A fitted model's guesses.

Compound, Space group, Functional, Remark, Result
Ru3Cr on amorphous Al2O3, -, ML-r2SCAN, a learned potential made the glass; this method failed a lab check, EWF 4.42 eV
CuZnAlSe3, C2221, ML-vdW-DF-cx, -, estimated energy gap 0.90 eV